Output of a DFT surrogate for real and hypothetical materials (not first-principles results)

Q: What does ML-DFT-r2SCAN give for CaPtP2O7 [Imma] (remark: without LO-TO splitting)?
A: The highest-frequency Γ mode without LO–TO splitting is 1220 1/cm.

Q: What does ML-DFT-r2SCAN give for Sn2PtInO6 [P21/c] (remark: without LO-TO splitting)?
A: The highest-frequency Γ mode without LO–TO splitting is 673 1/cm.

Task: estimate the ML-DFT-r2SCAN result for BLaO3 [P63cm] (remark: without LO-TO splitting).
Answer: highest-frequency Γ mode without LO–TO splitting 1351 1/cm

Task: estimate the ML-DFT-r2SCAN result for Zn3Ga2Se6 [R3] (remark: without LO-TO splitting).
Answer: highest-frequency Γ mode without LO–TO splitting 263 1/cm

Q: What does ML-DFT-r2SCAN give for V2Te2O9 [Fdd2] (remark: without LO-TO splitting)?
A: The highest-frequency Γ mode without LO–TO splitting is 983 1/cm.

Q: What does ML-r²SCAN+U give for CoTcO3 [R-3] (remark: without LO-TO splitting)?
A: The highest-frequency Γ mode without LO–TO splitting is 671 1/cm.

Task: estimate the ML-r²SCAN+U result for NaTlZnF6 [P-31c] (remark: without LO-TO splitting).
Answer: highest-frequency Γ mode without LO–TO splitting 476 1/cm

Q: What does ML-r²SCAN+U give for NbV3O4(PO4)4 [I4] (remark: without LO-TO splitting)?
A: The highest-frequency Γ mode without LO–TO splitting is 1240 1/cm.